| crystal | space group | case | method | formation energy E<sub>f</sub> [eV] |
|---|---|---|---|---|
| rhombohedral B2 Ge2 Y1 | R-3, rhombohedral | neutral V<sub>B</sub>, in the boron-rich limit | ML-DFT (r2SCAN) | 1.18 |
| YPdGa | P-62m | neutral Pd vacancy, Pd-rich | ML-DFT (r2SCAN) | 2.11 |
| tetragonal Cd2 In1 Li1 S4 | I-42m, tetragonal | neutral V<sub>S</sub>, in the sulfur-rich limit | ML-hybrid DFT (HSE06) | 2.70 |
| orthorhombic Ag1 S1 Ti3 | Cmcm, orthorhombic | neutral V<sub>S</sub>, in the sulfur-rich limit | ML-DFT (r2SCAN) | 4.58 |
| tetragonal N6 Ru1 W5 | I4/mmm, tetragonal | neutral V<sub>W</sub>, in the tungsten-rich limit | ML-DFT (r2SCAN) | 1.05 |
| tetragonal Mo2 O6 V1 | P4<sub>2</sub>/mnm, tetragonal | neutral v<sub>V</sub>, in the vanadium-rich limit | ML-DFT (r2SCAN) | 5.35 |
| orthorhombic Al3 N1 | C222<sub>1</sub>, orthorhombic | neutral V<sub>N</sub>, in the nitrogen-rich limit | ML-DFT (r2SCAN) | 3.38 |
| tetragonal Co4 Pt1 | I4/m, tetragonal | neutral V<sub>Co</sub>, in the cobalt-rich limit | ML-DFT (r2SCAN) | 1.45 |
| triclinic Ag15 O42 Ta14 | P-1, triclinic | neutral V<sub>O</sub>, in the oxygen-rich limit | ML-DFT (r2SCAN) | 2.16 |
| tetragonal Au1 Tm2 Zr1 | P4/mmm, tetragonal | neutral V<sub>Au</sub>, in the gold-rich limit | ML-DFT (r2SCAN) | 2.32 |
| orthorhombic Cu6 La5 Y1 | Immm, orthorhombic | neutral V<sub>Y</sub>, in the yttrium-rich limit | ML-DFT (r2SCAN) | 1.95 |
| monoclinic As2 Se3 Si3 | P2/m, monoclinic | neutral V<sub>Si</sub>, in the silicon-rich limit | ML-r2SCAN+rVV10 | 1.54 |
| orthorhombic Fe4 In3 La2 | Cmce, orthorhombic | neutral V<sub>La</sub>, in the lanthanum-rich limit | ML-DFT (r2SCAN) | 2.14 |
| orthorhombic Au5 Pd4 | Immm, orthorhombic | neutral V<sub>Au</sub>, in the gold-rich limit | ML-DFT (r2SCAN) | 1.09 |
| cubic In5 Na1 S8 | F-43m, cubic | neutral V<sub>S</sub>, in the sulfur-rich limit | ML-DFT (r2SCAN) | 1.95 |
| orthorhombic Br1 H1 O3 | P2<sub>1</sub>2<sub>1</sub>2<sub>1</sub>, orthorhombic | neutral V<sub>H</sub>, in the hydrogen-rich limit | ML-r2SCAN+rVV10 | 2.73 |